# A fitted model's guesses for materials that may not exist

β-In0.25Ga1.75O3/β-Al0.5In0.5GaO3 on β-Al1.25In0.25Ga0.5O3(−201) by an ML model of a dielectric-dependent hybrid + spin-orbit coupling (remark: this method failed a lab check) => CBO (β-Al<sub>0.5</sub>In<sub>0.5</sub>GaO<sub>3</sub> − β-In<sub>0.25</sub>Ga<sub>1.75</sub>O<sub>3</sub>) 0.14 eV
interface of β-(Al<sub>0.375</sub>Ga<sub>0.625</sub>)<sub>2</sub>O<sub>3</sub> with β-AlGaO<sub>3</sub> grown on β-Sc<sub>1.5</sub>In<sub>0.5</sub>O<sub>3</sub>(001) by an ML model of a dielectric-dependent hybrid + spin-orbit coupling (remark: this method failed a lab check) => CBO (β-AlGaO<sub>3</sub> − β-Al<sub>0.75</sub>Ga<sub>1.25</sub>O<sub>3</sub>) 0.28 eV